# Neural-network predictions for materials that may not exist (not first-principles results)

We ran ML-r2SCAN+rVV10 on Cd3 S1 Te2 (010) (Cc, no. 9) (from the bulk band edges) and found that its ionisation energy is 5.69 eV.

When Cu migration by the interstitial mechanism in Cu3La(CN2)2F5 (Cm) (charge: 2, path: the easiest) is calculated with ML-r2SCAN on a learned potential's paths, the E_mig is 0.40 eV.

When the junction between Al0.8125Ga0.1875As0.75P0.25 and ZnS0.9375Se0.0625, pseudomorphic on GaAs0.875Sb0.125(001) is calculated with ML-HSE06+SOC (remark: this method failed a lab check), the CBM of ZnS0.9375Se0.0625 relative to Al0.8125Ga0.1875As0.75P0.25 is -0.08 eV.

We ran ML-HSE06 hybrid DFT on the Mo_Ta defect in tantala (Cm, no. 8) (remark: further charges may be stable) and found that its acceptor level (0/-1) above Ev is 3.78 eV.

When RuAl(110) in contact with RuB2(110) (ruthenium diboride structure) is calculated with ML-r2SCAN+rVV10 (remark: this method failed a lab check), the ideal work of separation is 4.33 J m⁻².

We ran an ML model of the study of adsorption in HSE06+D4 (starting from r2SCAN's structures) on Cu3 Nb2 (211) (P4/m, no. 83) and found that its CO adsorption energy (HSE06+D4) is -2.76 eV.

We ran ML-r2SCAN+rVV10 on amorphous (SiO2)0.534(SrO)0.419(P2O5)0.047 (remark: a learned potential made the glass) and found that its density (d) is 3.37 g/cm^3.

When Fd-3m C(110) on P42/mnm SnO2(100), fit 3 is calculated with ML-r2SCAN+rVV10 with HSE06 band edges, the VBM of C relative to SnO2 is 1.77 eV.

When CsCl-type ThTe(110)/skutterudite IrAs3(110) is calculated with ML-r2SCAN+rVV10 with HSE06 band edges (remark: this method failed a lab check), the Schottky barrier Φn is 0.96 eV.

We ran ML-r2SCAN meta-GGA on Sr2(FeO3)Cl (P21/c) (at 300 K) and found that its κ_lat without phonon-isotope scattering is 2.37 W/mK.

We ran ML-r2SCAN, without spin-orbit coupling, over all directions on Co1 Mg4 O5 (P-1, no. 2) and found that its me* is 25.8 m₀.

When the junction between In0.125Ga0.875As0.125Sb0.875 and AlSb, pseudomorphic on Al0.375Ga0.625Sb(110) is calculated with ML-HSE06+SOC (remark: this method failed a lab check), the VBM of In0.125Ga0.875As0.125Sb0.875 relative to AlSb is 0.41 eV.

We ran ML-r2SCAN with hybrid band edges on amorphous Sr2La2O5 on Si (remark: a learned potential made the glass; this method failed a lab check) and found that its conduction band offset (barrier for electrons) is 1.24 eV.

When O5 Sc2 Tc1 (111) (C2/c, no. 15) is calculated with ML-r2SCAN meta-GGA, the specific surface energy is 1.41 J m⁻².

We ran ML-r2SCAN meta-GGA on Au1 Cu1 O2 (51-1) (C2/m, no. 12) and found that its electron work function is 5.83 eV.

When F8 Mn1 Zn3 (Cm, no. 8) is calculated with ML-r2SCAN+U, the me* is 0.51 m₀.

When Ir(111) in contact with MgF2(110) (rutile structure) is calculated with ML-r2SCAN+rVV10 with HSE06 band edges, the Schottky barrier Φn is 3.59 eV.

We ran ML-r2SCAN+D3 on amorphous Si4As36Te12Se48 (at.%) (remark: a learned potential made the glass) and found that its estimated band gap (tail states excluded) is 1.56 eV.

We ran ML-r2SCAN meta-GGA on Sc7In3 (Immm) and found that its bulk modulus K is 67 GPa.

We ran ML-r2SCAN+rVV10 on BiGeSbO5 (P21) and found that its effective hole mass is 2.39 m₀.

We ran an ML model of a dielectric-dependent hybrid+SOC on SrSn0.75Ge0.25O3/K0.5Ag0.5TaO3 on CaZrO3(001) (remark: this method failed a lab check) and found that its CBM of K0.5Ag0.5TaO3 relative to SrSn0.75Ge0.25O3 is 0.21 eV.

We ran ML-r2SCAN+rVV10 on RuAl(110) on SiC(11−20) (4H structure) (remark: this method failed a lab check) and found that its ideal work of separation is 3.30 J m⁻².

When C12H6O4S4 (P21/c) is calculated with ML-r2SCAN+rVV10, the bulk modulus K is 14.6 GPa.

When perovskite lanthanum vanadite (Pnma, no. 62) is calculated with ML-r2SCAN+U+rVV10, the G-modulus is 83 GPa.

We ran ML-r2SCAN meta-GGA on lithium pertechnetate (I41/a, no. 88) and found that its high-frequency dielectric constant ε∞ is 3.42.

We ran ML-r2SCAN meta-GGA on crystalline W3Ir on amorphous ZrO2 (remark: a learned potential made the glass; this method failed a lab check) and found that its WF_eff is 4.17 eV.

We ran ML-r2SCAN meta-GGA on Si1 Te4 Zn2 (I-4, no. 82) (temperature: 300) and found that its isotope-pure κph at T = 300 K, averaged over directions (BTE, r2SCAN) is 5.5 W/mK.

When amorphous Ba53Ta27Sn20 oxide is calculated with ML-r2SCAN meta-GGA (remark: a learned potential made the glass), the DC dielectric constant is 14.1.

We ran ML-r2SCAN+rVV10 on trigonal ZrTe2(0001) on top of cubic CaS(100) (remark: this method failed a lab check) and found that its ideal work of separation is 0.33 J m⁻².

We ran ML-r2SCAN with HSE06 band edges on the La_Ca defect in calcium orthogermanate (I4/mmm, no. 139) (in the growth that favours it most) (remark: further charges may be stable) and found that its formation energy ΔEf with the Fermi level at the center of the bandgap is -0.21 eV.

When lithium terbium tetraphosphate (C2/c, no. 15) is calculated with ML-r2SCAN meta-GGA, the bulk modulus K is 60 GPa.

We ran an ML model of the study of adsorption in HSE06 (starting from r2SCAN+rVV10's structures) on Ag2 As1 Hg1 S3 Te1 (010) (Cm, no. 8) and found that its E_ads of CO (HSE06) is -0.21 eV.